A fitted model's guesses for materials that may not exist (not first-principles results)

[ML-r2SCAN+rVV10 with HSE06 band edges] Fe(110) on Sc2Si2O7(110) (thortveitite structure): n-SBH = 1.82 eV